MgCN2(01-12)/CeO2(110) interface, fit 2 by ML-r2SCAN+rVV10 with HSE06 band edges => band offset VBM(MgCN2) − VBM(CeO2) 1.29 eV
K2TiS3 (potassium titanium sulfide) (space group #12) by ML-r²SCAN => clamped-ion permittivity ε_∞ computed with the r2SCAN functional 4.87
melt-quenched amorphous Nb20.5W3.1Ti2.6Ta2.3O71.5 by ML-r2SCAN+rVV10 (remark: a learned potential made the glass) => E-modulus 61 GPa
amorphous HfO1.22N0.52/GaP stack by ML-r2SCAN with hybrid band edges (remark: a learned potential made the glass; this method failed a lab check) => band offset CBM(Hf1O1.22N0.52) − CBM(GaP) 0.87 eV
Hf3SSe6 (space group #217) by ML-HSE => predicted bandgap 1.17 eV
Nb3V2Te4 (niobium vanadium telluride) (space group #10) by ML-r²SCAN => ΔE_f -0.46 eV atom⁻¹
intermetallic Y2ScGa (space group #123) by ML-r²SCAN => ΔE_f -0.31 eV atom⁻¹
Ta3AuN2 (tantalum gold nitride) (space group #194), V_Au (q = 0), Au-rich by ML-r²SCAN => E_form 1.37 eV
TlPO4·H2O (space group #2) by ML-HSE => predicted bandgap 3.47 eV
lanthanum orthotantalate (LaTaO4) (space group #13) by ML-HSE => electronic part of the relative permittivity (ε_el) 4.08
Ca(111) deposited on SiO2(001) (α-cristobalite structure) by ML-r2SCAN+rVV10 with HSE06 band edges => E_c − E_F at the interface 2.21 eV
KBaNbMoO6 (space group I4122) by ML-r2SCAN+rVV10 => ΔE_f -2.78 eV atom⁻¹
PbTi2O6 (lead titanium oxide) (space group #12), V_Ti by ML-r2SCAN with HSE06 band edges (remark: further charges may be stable) => acceptor ionization energy (0/-) 1.57 eV
amorphous zinc-niobium (78 at.% Zn and 22 at.% Nb) by ML-r²SCAN (remark: a learned potential made the glass) => formation energy 0.05 eV atom⁻¹
amorphous iron-cobalt-zirconium-tungsten (48 at.% Fe, 27 at.% Co, 18 at.% Zr and 7 at.% W) by ML-r²SCAN (remark: a learned potential made the glass) => mass density 8.67 g/cm3
PbYbF7 (space group P21), F and Yb on each other's sites, charge: 0 by ML-r²SCAN => energy required to interchange two atoms on nearby lattice sites 5.34 eV
intermetallic V2NbGa3 (space group #194) by ML-r²SCAN => ΔE_f -0.30 eV atom⁻¹
RhZn (space group P213), Rh and Zn on each other's sites, charge: 0 by ML-r²SCAN => energy required to interchange two atoms on nearby lattice sites 0.98 eV
Ti3Pd on an amorphous HfO2 substrate, with 7 O/nm² at the interface by ML-r²SCAN (remark: a learned potential made the glass) => unrelaxed work of separation 3.75 J/m2
CdSe1−xTex (x = 0.9375)/In0.4375Al0.5625As0.125Sb0.875 interface, strained to InP0.125Sb0.875 (110) by ML-HSE06 with spin–orbit coupling (remark: this method failed a lab check) => band offset CBM(In0.4375Al0.5625As0.125Sb0.875) − CBM(CdSe0.0625Te0.9375) 0.00 eV
Cs2Tb3NdCdTe4S4 (space group P2/m), at 300 K by ML-r2SCAN+rVV10 => lattice contribution to thermal conductivity in the isotopically pure limit 1.41 W/m·K
Sr2La2NiTe2O12 (space group #148) by ML-r2SCAN+U and HSE06 => static dielectric constant 17.9
LaGaxSc1−xO3 (x = 0.25)/SrHfO3 interface, strained to BaSn0.5Ti0.5O3 (001) by an ML model of a dielectric-dependent hybrid with spin–orbit coupling (remark: this method failed a lab check) => band offset CBM(SrHfO3) − CBM(LaGa0.25Sc0.75O3) -0.48 eV
YBiO3 (yttrium bismuth oxide) (space group #15), (201) surface plane, from the bulk band edges by ML-r²SCAN => ionisation energy 5.52 eV